A fitted model's guesses for real and hypothetical materials

ML-r²SCAN gives Th3Si2 (P-31m) a bulk modulus of 83 GPa. ML-r²SCAN gives Cr2GaSn4Se10 (Pbam) a bulk modulus of 28.1 GPa. ML-GGA-PBEsol gives Tm4VPS2 (I4/mmm) a bulk modulus of 100 GPa. ML-r²SCAN gives Er2TiTa2Sn4 (Pnma) a bulk modulus of 108 GPa. ML-r2SCAN+rVV10 gives Ti4Bi2CSeN (P3m1) a bulk modulus of 92 GPa. ML-r²SCAN gives CoNi3H8 (Pm-3m) a bulk modulus of 157 GPa. ML-r2SCAN+rVV10 gives BiTa3Te3 (P63/m) a bulk modulus of 62 GPa. ML-r²SCAN gives Li5Zr6Sb6Mo3H4 (P1) a bulk modulus of 91 GPa. ML-r²SCAN predicts that BaAmCo2CuS5 (R-3m) has a bulk modulus of 65 GPa. ML-r²SCAN predicts that Sr19NiSn8As6O27 (Pm) has a bulk modulus of 79 GPa. ML-r²SCAN predicts that Mg4Au2In5 (P2/m) has a bulk modulus of 57 GPa. ML-r2SCAN+rVV10 predicts that K3In6Pt2As4 (Immm) has a bulk modulus of 36.9 GPa.